crystal	space group	system	method	κ$_{lat}$ without phonon-isotope scattering [W/mK]
C3 F6 Gd3 N6 Na1	Pnma, no. 62	calculated at 300 K	ML-r²SCAN	1.77
Sr5FeSe6S	P1	at 300 K	ML-r2SCAN+rVV10	0.99